Estimates from a network trained on simulations for real and hypothetical materials (not first-principles results):

| Crystal | Space group | Case | Functional | E_sol relative to the pure solute element [eV] |
|---|---|---|---|---|
| zirconium (Zr) | Im-3m, #229 | dilute Ca solute | ML-r²SCAN | 1.1 |
| manganese (Mn) | I-43m, #217 | dilute Ag solute | ML-r²SCAN | 0.3 |
| La | P63/mmc | dilute Y solute | ML-r²SCAN | 0.2 |